These calculated values have been blurred a little, so none is exact.

This section concerns P for Si in the film (site 3, with 3 Ti, 1 Ge and 2 Si as neighbours) at a contact of amorphous Ti0.50(Si,Ge)0.50 on Si0.5Ge0.5, sample 17, whose energy change on segregation from the bulk in approximate r2SCAN (VASP, unrelaxed) is -0.81 eV.
Estimated E_mig for 3D diffusion for vacancy-mediated Re diffusion on the Ti sublattice in rock-salt TiN (Fm-3m) (approximate DFT-r2SCAN): 4.14 eV.
For Se for Si in the film (site 2, with 4 Ti, 2 Ge and 1 Si as neighbours) at a contact of amorphous Ti0.50(Si,Ge)0.50 on Si0.5Ge0.5, sample 21, approximate r2SCAN (VASP, relaxed) gives the energy change on segregation from the bulk as about -3.00 eV.
With exchange and correlation described by approximate r2SCAN with HSE06 band edges, the barrier height Φ_Bn for In on H-terminated diamond(001) (remark: this method failed its lab check) is about 5.29 eV.
Based on approximate DFT-r2SCAN, the pair binding energy ((In(Si)–Va(Si))^{0} formed from In(Si)^{-1} + Va(Si)^{+1}, isolated defects minus complex) for In on Si's site next to a vacancy of Si in diamond cubic Si (Fd-3m) is estimated at 2.15 eV.
At the approximate r2SCAN+rVV10 with HSE06 band edges level, the VBM of MgAl2Se4 relative to WTeSe for the 2D heterostructure WTeSe/MgAl2Se4 (remark: this method failed a lab check: barrier for holes) is about 0.06 eV.
For a Hf-for-Al substitution neighboring a Si-for-Al substitution in wurtzite AlN (P6_3mc) (remark: the host may rearrange around Hf_Al–Si_Al(-2)), the trap level E_t − E_v (-1/-2) expected from approximate DFT-HSE06 is about 5.39 eV.
The predicted unrelaxed work of adhesion for a HfN(100) contact to 1L-Bi2Te3, using approximate r2SCAN+rVV10, is 1.19 J m-2.
Approximate r2SCAN+rVV10 predicts the unrelaxed work of adhesion for an Au(100) contact to 1L-PdS2 to be 1.09 J m-2.
The approximate DFT-HSE06 metastable trap depth E_c − E_t (+6/+5) for a S-for-O substitution neighboring a W-for-Hf substitution in monoclinic HfO2 (remark: S_O–W_Hf(+6) may not be converged; the host may rearrange around S_O–W_Hf(+6); a level of S_O–W_Hf may be missing) is about 4.25 eV.
Approximate DFT-HSE06 puts the segregation energy E_seg from the Si0.75Ge0.25 interior for Pb_Ge or Pb_Si at the interface between Si and the Si0.75Ge0.25(001) substrate (incorporated dose: 1.66x10^14 at/cm2) (remark: the alloy is an ordered stand-in) at about 0.03 eV.
For reference, the approximate DFT-r2SCAN metastable trap level E_t − E_v (-1/-2) for a Ti-for-Hf substitution neighboring a vacant Si site in zircon-type HfSiO4 (remark: Ti_Hf–v_Si can rearrange into a lower defect) is about 2.30 eV.
System: a C-for-O substitution neighboring a La-for-Hf substitution in ZrHfO4 (Pc, chemically ordered alloy); functional: approximate PBE0; trap level E_t − E_v (+1/-1): 3.21 eV.
Using approximate r2SCAN+rVV10 with HSE06 band edges, we find that the CBM of LaOCl relative to PbBi2Te4 for the 2D heterostructure LaOCl/PbBi2Te4 is 2.61 eV.
With exchange and correlation described by approximate HSE06 + SOC (Ansatz), the electron barrier height shift for the C dopant occupying Si site 2 in layer 4 of an amorphous Ti0.62(Si,Ge)0.38 contact to Si0.5Ge0.5 (2 Ge and 2 Si nearest neighbors, sample 1) is 0.1 eV.
For a system consisting of a Ta-for-Hf substitution neighboring N in an interstitial position in monoclinic HfO2 (remark: Ta_Hf–N_i can rearrange into a lower defect; N_i(-3) can rearrange into a lower defect; the host may rearrange around N_i(-3); N_i can rearrange into a lower defect), the approximate DFT-HSE06 pair binding energy ((Ta(Hf)–N(i))^{-3} formed from Ta(Hf)^{0} + N(i)^{-3}, isolated defects minus complex) is -0.03 eV.
